Estimates from a network trained on simulations for real and hypothetical materials (not first-principles results):

Sr₂Zr₃O₈ (space group C2/m, #12) | ML-DFT-r2SCAN | electronic contribution to the dielectric constant: 3.7
FeMoF₆ (space group P2/c, #13) | ML-PBEsol+U | electronic contribution to the dielectric constant: 3.0